A fitted model's guesses for known or invented materials:

ML-r²SCAN gives SrY2SnO6 (R-3) an energy of the next conduction band above the lowest one of 1.46 eV.